At the ML-DD-r2SCANH with spin-orbit coupling level, Sr3SbN (space group P63/mmc) shows an excess of the least direct gap over the band gap by DD-r2SCANH of 0.001 eV.

At the ML-r²SCAN level, Ga2RhIr (space group Amm2) shows a formation energy with spin-orbit coupling of -0.51 eV/atom.

At the ML-r²SCAN level, ZnCo2Ga3 (space group Cmcm) shows a size of the spin polarisation at Fermi level of 0.5 %.

At the ML-r²SCAN level, Zr13VGe9As4 (space group R-3m) shows a width of hyperbolic range of 0.000 eV.

At the ML-r²SCAN level, LaScZn4 (space group F-43m) shows a wavelength (dip in reflectance) of 525 nm.

According to ML-r²SCAN, Nb6V2Re3N11 (space group Fddd) has a size of the spin polarisation at Fermi level of 0.7 %.

At the ML-r2SCAN+rVV10 shifted to the HSE06 gap level, Se8H3BOS2 (space group P21/c) shows a birefringence at long wavelengths of 0.34.

According to ML-r2SCAN+rVV10 and r2SCAN, Sr2YGaTe5 (space group P-4) has a size of hydrostatic d of 2.17 pC/N.